Values estimated by a neural network for materials that may not exist (not first-principles results).

| formula | space group | functional | estimated energy band gap [eV] |
|---|---|---|---|
| triclinic C$_{20}$H$_{12}$Cl$_4$N$_2$O$_2$ | P-1 | ML-HSE06 | 2.91 |